Estimates, from a fitted model

Columns: ML-estimated E_g [eV]; ML-estimated characteristic Debye temperature [K]; ML-estimated formation enthalpy [eV/atom]
AgCuHgSnSe₄: 0.61 180 -0.29
Cs₂Cd₀.₁₄Hg₅.₈₆S₇: 1.6 147 -0.54
GaAgSeS: 2.2 221 -0.57
Ga₀.₉In₁.₁Se₃: 2.1 202 -0.72
Be0.4Ca0.3Ba0.3Mo0.25Se0.75O4: 3.6 347 -1.98
Na₄TlIn₇Si₂S₁₇: 2.9 221 -0.92
Li₃Sm₅.₂₅B₁.₇₅O₁₂: 5.3 416 -3.34
Mg0.7Mn0.3GeN2: 3.2 582 -0.66
As1.5N0.5SiSr: 1.5 283 -0.80
KZnC0.85Si0.15O4H: 5.3 351 -1.81
Hf₀.₉Fe₀.₁S₂: 1.7 242 -1.66
Pb₀.₄Ca₀.₃Sr₀.₂₈₈Ba₀.₀₁₂MoO₄: 3.5 313 -2.30
Ag9NdTe6: 0.52 154 -0.37
K2FeSe2: 1.6 188 -1.07
Ag₃C₇H₁₃N₁₀S₆: 3.6 209 0.06
LuFe0.75In0.25O3: 2.1 423 -2.81
LuMnS₅V: 0.79 283 -1.37
Pr₀.₇₅Nd₀.₂₅RhO₃: 1.4 425 -2.43
Cu₂ZnSn₀.₀₇Ge₀.₉₃S₄: 2.1 344 -0.58
Y₃Tl₃CdS₇: 2.2 216 -1.51
Ba2Sc2ZnW2O12: 3.6 374 -2.96
H₅BeAg₄SeO₃F₃: 2.6 215 -1.19
Rb₄ErZrIn₃S₁₀: 2.7 213 -1.44
monoclinic Sc₈Pb₅S₁₇ [No. 15]: 1.5 282 -1.59